Machine-learning estimates, not calculations

When Fe on Al's site next to interstitial Be in alpha-Al2O3 (R-3c) is calculated with ML-predicted HSE06, the pairing energy (isolated defects minus complex) for Fermi level in the middle of the gap is 1.53 eV.

When a complex of the lithium interstitial and a silver dopant on an indium site in InP is calculated with ML-estimated HSE06, the pairing energy (isolated defects minus complex) for Ag_In^{-2} + Li_i^{+1} → (Ag_In–Li_i)^{-1} is 0.89 eV.

We ran estimated HSE06 on aluminum hopping between interstitial positions in Si (q=-1) and found that its migration barrier is 1.05 eV.

We ran estimated HSE06 on Hf on Si's site next to K on Si's site in α-quartz SiO2 (P3221) (remark: shallow levels aren't counted) and found that its charge-state transition level (-1/-2) under the CBM is 4.1 eV.